compound & symmetry & method & imaginary part of the interband dielectric function at 1 eV \\
\hline
Nb5MgSb2 & I4/mcm & ML-DFT (r2SCAN) & 42 \\